| crystal | space group | system | method | remark | result |
|---|---|---|---|---|---|
| BeCu contact on ZnTe (001) | - | - | ML-r2SCAN meta-GGA | - | interfacial energy σ 1.3 J m⁻² |
| amorphous SiO2/HfO2 stack with an oxide layer whose cations are 50% barium and 50% tellurium | - | - | ML-r2SCAN meta-GGA | a learned potential made the glass; this method failed a lab check; the HfO2 is largely crystalline | gate threshold voltage shift -1.04 V |
| hexagonal NbB2 (10-11) on top of tetragonal PbTiO3 (100) | - | - | ML-r²SCAN+rVV10 | this method failed a lab check | work of separation W_sep 1.4 J m⁻² |
| Mg6Ti3O5N4(10-10) surface | P-3m1 | - | ML-r2SCAN meta-GGA | - | work function Φ 3.3 eV |
| TiNb4Ir5 | P4/mmm | - | ML-r2SCAN meta-GGA | - | elastic shear modulus 106 GPa |
| Gd2Al(10-10) surface | P6_3/mmc | - | ML-r2SCAN meta-GGA | - | work function Φ 3.0 eV |
| Be2Al6O11 | P2_1/c | - | ML-r2SCAN meta-GGA | - | high-frequency dielectric constant ε_∞ (r2SCAN) 3.0 |
| Ag6HfF12 | R-3 | - | ML-HSE06 hybrid DFT | - | predicted electronic band gap 0.0 eV |
| Ru6Ag3N4(0001) surface | P-31m | - | ML-r2SCAN meta-GGA | - | work function Φ 4.5 eV |
| Zr2TiTe4 | C2/m | (11-1) surface | ML-r²SCAN+rVV10 | - | E_surf 0.6 J m⁻² |
| non-crystalline silicon titanium aluminum oxynitride (Ti/(Si+Ti+Al) = 0.23, Al/(Si+Ti+Al) = 0.14, N/(N+O) = 0.32) | - | - | ML-r²SCAN+rVV10 | a learned potential made the glass | energy of formation from the elements -2.4 eV/atom |
| Sr2Ru3Ga | R-3m | - | ML-r2SCAN meta-GGA | - | ω_p 4.1 eV |